Estimates from a network trained on simulations for known or invented materials (not simulated directly).

the Ag(001)–Mo-ended Mo₂B(001) interface was studied in ML-r²SCAN+rVV10 (remark: this method failed a lab check), where its separation work equals 3.03 J m-2. Within ML-r²SCAN+rVV10, Bi(0001) on KCl(001) (rock salt structure) (remark: this method failed a lab check) is found to have a separation work of 0.19 J m-2. Within ML-r²SCAN+rVV10, the Au(111)–W-ended W₂B(001) interface (remark: this method failed a lab check) is found to have a separation work of 3.96 J m-2. the Hf(0001)–Ta₂Si(101) interface was studied in ML-r²SCAN+rVV10 (remark: this method failed a lab check), where its separation work equals 4.34 J m-2. Within ML-r²SCAN+rVV10, the Ca(111)–BaO-ended BaZrO₃(001) interface (remark: this method failed a lab check) is found to have a separation work of 0.79 J m-2. Within ML-r²SCAN+rVV10, the Cu(111)–LiYF₄(112) interface (remark: this method failed a lab check) is found to have a separation work of 0.44 J m-2. the Zn(0001)–Pb-ended PbTiO₃(100) interface was studied in ML-r²SCAN+rVV10 (remark: this method failed a lab check), where its separation work equals 0.58 J m-2. Fe(110) on B-ended ReB2(0001) (rhenium diboride structure) was studied in ML-r²SCAN+rVV10 (remark: this method failed a lab check), where its separation work equals 4.22 J m-2. Within ML-r²SCAN+rVV10, the Ir(001)–TiC(001) interface (remark: this method failed a lab check) is found to have a separation work of 4.06 J m-2. the Au(001)–Ni₂B(112) interface was studied in ML-r²SCAN+rVV10 (remark: this method failed a lab check), where its separation work equals 2.99 J m-2. Na(110) on NbN(110) (rock salt structure) was studied in ML-r²SCAN+rVV10 (remark: this method failed a lab check), where its separation work equals 1.47 J m-2. Within ML-r²SCAN+rVV10, the TiAl(101)–ScPO₄(100) interface (remark: this method failed a lab check) is found to have a separation work of 0.92 J m-2. RuAl(110) on LaScO3(001) (orthorhombic perovskite structure) was studied in ML-r²SCAN+rVV10 (remark: this method failed a lab check), where its separation work equals 1.66 J m-2. RuAl(110) on NiSi(210) (MnP structure) was studied in ML-r²SCAN+rVV10 (remark: this method failed a lab check), where its separation work equals 3.65 J m-2. Ir(001) on BaO(110) (rock salt structure) was studied in ML-r²SCAN+rVV10 (remark: this method failed a lab check), where its separation work equals 1.81 J m-2. the TiN(001)–PtCoO₂(11−20) interface was studied in ML-r²SCAN+rVV10 (remark: this method failed a lab check), where its separation work equals 2.42 J m-2.